Surrogate-model predictions

When Si on the Ga site next to a Ni interstitial defect (Si_Ga–Ni_i) in GaN (gallium nitride) is calculated with ML-predicted hybrid DFT (HSE06), the binding energy E_b for neutral defects (positive if bound) is 0.05 eV.

When diffusion of interstitial O in GaAs (gallium arsenide) (charge state 0) is calculated with ML-estimated DFT (r2SCAN), the migration barrier is 1.96 eV.

We ran estimated hybrid DFT (HSE06) on Nb on the Hf site next to W on the Hf site (Nb_Hf–W_Hf) in m-hafnium oxide and found that its binding energy E_b for Nb_Hf[1+] + W_Hf[2+] → (Nb_Hf-W_Hf)[3+] (positive if bound) is -0.23 eV.

When diffusion of interstitial Co in anatase titanium dioxide (charge state +2) is calculated with surrogate hybrid DFT (HSE06), the migration barrier is 0.82 eV.

We ran surrogate hybrid DFT (HSE06) on Mo on Zn's site next to Si on O's site in wurtzite ZnO in P63mc (remark: shallow levels aren't counted) and found that its (2+/1+) thermodynamic transition level above the valence band edge is 1.88 eV.

When P on a lattice site next to a Cr interstitial defect (P_Si–Cr_i) in Si (silicon) is calculated with ML-predicted hybrid DFT (HSE06) (remark: shallow levels aren't counted), the (1+/0) thermodynamic transition level above the valence band edge is 1.11 eV.

When Al on the Si site next to F on the C site (Al_Si–F_C) in 4H-silicon carbide in P63mc is calculated with ML-predicted hybrid DFT (HSE06), the binding energy E_b for E_F = E_v + E_g/2 (positive if bound) is 1.39 eV.

We ran ML-predicted hybrid DFT (HSE06) on W on the Be site next to a K interstitial defect (W_Be–K_i) in wurtzite beryllium oxide in P63mc and found that its binding energy E_b for W_Be[3+] + K_i[1+] → (W_Be-K_i)[4+] (positive if bound) is -1.79 eV.

When F on the S site next to a Na interstitial defect (F_S–Na_i) in 2H-tungsten disulfide is calculated with surrogate hybrid DFT (HSE06), the binding energy E_b for F_S[0] + Na_i[1+] → (F_S-Na_i)[1+] (positive if bound) is 0.11 eV.

We ran estimated hybrid DFT (HSE06) on N on O's site next to interstitial Co in α-Al2O3 in R-3c (remark: shallow levels aren't counted) and found that its (1+/0) thermodynamic transition level above the valence band edge is 4.3 eV.

We ran estimated hybrid DFT (HSE06) on Cl on the P site next to Se on the P site (Cl_P–Se_P) in InP (indium phosphide) and found that its binding energy E_b for neutral defects (positive if bound) is 0.16 eV.

We ran ML-hybrid DFT (HSE06) on Ba on Sn's site next to interstitial Fe in α-SnO in P4/nmm and found that its binding energy E_b for Ba_Sn[0] + Fe_i[2+] → (Ba_Sn-Fe_i)[2+] (positive if bound) is 0.13 eV.